Estimates, from a fitted model

IIRC the ML-estimated atomic volume Ω of MgNiI is around 28.0 Å³ per atom.
Actually the ML-estimated average atomic volume of Rh₂Se₃O₁₂ is 12.89 Å^3.
The ML-estimated volume per atom of Ta₃Te₅Cl₇ is usually quoted as 27.0 Å³/atom.
Among its properties, Na₂Mn₂Mo₃O₁₂ has an ML-estimated volume per atom V₀ of 15.84 Å³.
Key facts about Cs₄Na₂CuGe₂O₈
• ML-estimated volume per atom: 18.78 Å³/atom
Does anyone have the ML-estimated atomic volume of H₂₄MnNa₂O₃₆Rb₆S₆ handy?
It's 12.0 Å³/atom.
The ML-estimated average atomic volume of O₂MgAu is 11.42 Å³.
Recall: the ML-estimated volume per atom of monoclinic Na₂Nd₇H₅O₁₄ (P2₁/c) is 12.83 Å^3.